Estimates from a network trained on simulations for materials that may not exist:

With ML-r2SCAN+rVV10, we obtain for 2L-LuBiTe₃ (remark: this method failed a lab check) an energy per unit area required to separate the layers of 0.283 J/m2.